Estimates, from a fitted model

# ML-estimated electrical resistivity ρ [μΩ cm]; ML-estimated characteristic Debye temperature [K]
I4/mcm Mn5SiGa2 | 169 428
CeSePb3 | 112 138
ScAl9Co2 | 28.0 537
Rh1.0368Ru0.0432Sb | 86 287
RuGd | 28.1 233
Al3Ni | 17.6 530
Pd2Ta4O | 110 259
DyNGa | 51 338
PPd2Sn | 38.8 224
HfC0.927N0.08 | 37.2 562
InHf2B | 30.7 294